Surrogate-model predictions

tetragonal zirconia, interstitial Pd diffusion, net charge 0 by ML-predicted DFT-r2SCAN → migration barrier 1.41 eV
wurtzite gallium nitride, O–Sr complex (O(i)–Sr(Ga)) by estimated DFT-HSE06 (remark: shallow levels aren't counted) → charge-state transition level (−3/−1) under the CBM 0.25 eV
diamond cubic Si in Fd-3m, Ga on Si's site next to vanadium (V, which isn't a vacancy) on Si's site by surrogate DFT-HSE06 → Eb ((Ga(Si)–vanadium(Si))^{×} from Ga(Si)′ + vanadium(Si)^{•}, positive if bound) 0.86 eV
monoclinic HfO2 in P21/c, Li on Hf's site next to O on Hf's site by ML-DFT-HSE06 → Eb (Fermi level at the host's own trapped hole's level, positive if bound) 0.13 eV
monoclinic ordered Hf0.5Zr0.5O2 in No. 7, Hf–In complex (Hf(i)–In(Zr)), ordered alloy phase by surrogate DFT-HSE06 (remark: shallow levels aren't counted) → charge-state transition level (0/+1) referenced to the VBM 4.62 eV
monoclinic gallium oxide, Ni–Si complex (Ni(i)–Si(Ga)) by ML-predicted DFT-HSE06 → Eb (Fermi energy at mid-gap, positive if bound) -0.78 eV
cubic BN (boron nitride) in No. 216, C–Si complex (C(i)–Si(B)) by ML-estimated DFT-HSE06 (remark: shallow levels aren't counted) → charge-state transition level (+2/+3) referenced to the VBM 0.16 eV
4H-silicon carbide, Lu–As complex (Lu(Si)–As(Si)) by surrogate DFT-HSE06 → Eb (Fermi energy at the conduction band edge, positive if bound) 0.45 eV